Machine-learning estimates for possibly hypothetical materials (not first-principles results).

ML-HSE06 gives Cu-site Pm in monoclinic Cu2HgSiTe2S2 (C2) (remark: further charges may be stable; 4f levels left out) a transition level above valence band (+1/0) of 1.00 eV.
ML-r²SCAN+rVV10 predicts that amorphous N54Si30H16 at 3.219 g/cm³ (remark: a learned potential made the glass) has a Young's modulus of 314 GPa.
ML-r²SCAN predicts that tetragonal Zr2Al (I4/mmm) has a resistivity at 300 K of 37.5 μΩ cm.
ML-PBEsol predicts that rhombohedral Ni3Ga5Ge (R3m) has a shear modulus of 42.5 GPa.
ML-r²SCAN predicts that the crystalline Au3SrC4/Al2O3 interface, with 7 interfacial O atoms per nm² (remark: a learned potential made the glass) has a unrelaxed work of separation of 2.28 J/m².
ML-r²SCAN+D3 predicts that amorphous As37Sb9S54 (remark: a learned potential made the glass) has a formation energy of -0.08 eV/atom.
ML-r²SCAN+rVV10 with HSE06 band edges predicts that monolayer SnSe on Ag(111) (remark: this method failed a lab check) has an electron barrier of 0.69 eV.
ML-r²SCAN gives orthorhombic Sr7CdSn2As8 (Pmn2_1) a static dielectric constant of 17.2.
ML-r²SCAN gives monoclinic RbAc(NH2)4 (C2/c) an electron effective mass of 0.44 m_e.
ML-r²SCANh gives triclinic VGaNiO6 (P-1) an estimated band gap of 1.66 eV.
ML-HSE06 with spin–orbit coupling gives the AlAsSb (Sb fraction 0.8125)–AlGaSb (Al fraction 0.9375) heterointerface on a (001) GaSb substrate (remark: this method failed a lab check) a hole barrier from the first layer into the second of -0.12 eV.
ML-HSE06 predicts that Nb2KrF12 (C2/m) has an estimated band gap of 5.55 eV.